Machine-learning estimates, not calculations

ML-r2SCAN+rVV10 gives Pt3Ge(101) [I4/mcm] on top of tin niobate (100) [C2/c] (remark: this method failed a lab check: work of separation) a W_sep of 1.17 J m⁻².
ML-r2SCAN+rVV10 predicts that Fd-3m SrPd2(111) on P63/mmc Mg(0001) has a W_sep of 1.67 J m⁻².